# Predictions of a model fitted to DFT for real and hypothetical materials (not calculations)

We ran ML-r²SCAN+rVV10 on In4Ga2Sn2Te11 (Pmn2_1, no. 31) and found that its elastic stiffness constant C44 is 11 GPa. We ran ML-r²SCAN on LaCuGe2 (Cmmm, no. 65) and found that its elastic stiffness constant C44 is 57 GPa. When M-SmTaO4 is calculated with ML-r²SCAN, the elastic stiffness constant C44 is 69 GPa. When La6Ta2Pd2RhAu2 (Cmmm) is calculated with ML-r²SCAN, the elastic stiffness constant C44 is 20 GPa. When Sc20Zn2In5Cu3C10 (P-3m1, no. 164) is calculated with ML-r²SCAN, the elastic stiffness constant C44 is 40 GPa. When Ni3IrZn4 (P4/mmm, no. 123) is calculated with ML-r²SCAN, the elastic stiffness constant C44 is 123 GPa. When Ba2Rh2Sn (Fdd2) is calculated with ML-r²SCAN, the elastic stiffness constant C44 is 14 GPa. When Hf3TiV8Cu5Si3 (R3m) is calculated with ML-r²SCAN, the elastic stiffness constant C44 is 76 GPa. When Ir5In3 (Cmmm) is calculated with ML-r²SCAN, the elastic stiffness constant C44 is 109 GPa. When Ca3Ni4Zr4 (I-43m, no. 217) is calculated with ML-r²SCAN, the elastic stiffness constant C44 is 31 GPa. We ran ML-r²SCAN+rVV10 on Ca2Hf3Sc3Ge2Bi6 (C2/m, no. 12) and found that its elastic stiffness constant C44 is 30 GPa. We ran ML-r²SCAN on Mn2LaB18 (P4/mmm) and found that its elastic stiffness constant C44 is 129 GPa.